Approximate values: calculated results with some random noise added.

When Pnma Ca2Si(001) on Fm-3m K2Pt(111) is treated with approximate r2SCAN+rVV10 with HSE06 band edges, the valence band offset ΔEv (positive if lower in K₂Pt) is about 1.40 eV.
The approximate HSE value of the Eb (positive means attraction) for neutral pair from neutral constituents for a vacancy–La defect pair (v(Al)–La(Al)) in alpha-alumina (remark: La_Al–v_Al(0) can rearrange into a lower defect; the host may rearrange around La_Al–v_Al(0); La_Al–v_Al can rearrange into a lower defect; v_Al can rearrange into a lower defect) is 2.62 eV.
The electron Schottky barrier shift ΔφBn for C at film void site 3 (neighbors Ti ×1, Si ×4) in a-Ti₀.₅₀Si₀.₅₀/Si contact stack sample #11, according to approximate r2SCAN (VASP, relaxed), is about 0.1 eV.
The approximate r2SCAN+rVV10 with HSE06 band edges data give the conduction band offset ΔEc (positive if lower in Mo₀.₂₅W₀.₇₅Se₂) for the GaS/Mo₀.₂₅W₀.₇₅Se₂ vdW heterojunction as -0.16 eV.
Approximate r²SCAN (0/+1) donor level above the valence band for a H–As defect pair (Hᵢ–As(B)) in cubic boron arsenide (#216): about 1.48 eV.
The entry for Ta migration by the vacancy mechanism in SnO2 (P42/mnm, rutile, on Sn's site, paired with a vacancy of Sn, charge -3) records the approximate r²SCAN migration energy (Em) parallel to [0 0 1] as about 3.6 eV.
Within approximate r²SCAN, the segregation energy relative to bulk germanium for the chlorine interstitial defect at the interface formed by GaAs on the (001) face of germanium (2D concentration of 1.55×10¹⁴ atoms per cm²) (remark: another sort of site lies lower) comes to about -0.14 eV.
Property: Eb (positive means attraction) for neutral pair from neutral constituents; system: N on P's site next to Zn on Ga's site in zinc-blende GaP (F-43m); approximate HSE value: 0.67 eV.
In the case of an InAsP (62.5% P)/InAlAs (87.5% In) heterostructure (substrate: GaSb(110)), the valence band offset ΔEv (positive if lower in In₀.₈₇₅Al₀.₁₂₅As) from approximate HSE06 with spin–orbit coupling is about -0.22 eV.
In this work, the interface separation energy for an Au(111) coating on TiN(001) at the approximate r2SCAN+rVV10 level is about 2.14 J/m2.
The entry for the second structure of the Σ = 11 (332) CSL boundary in rhodium co-doped with C (interstitial position 1 and the compressed lattice site), H (interstitial position 2) and S (the expanded lattice site) records the approximate r2SCAN (Ansatz, on a learned potential's structure, coarse mesh) segregation energy normalised per defect as about -0.5 eV.
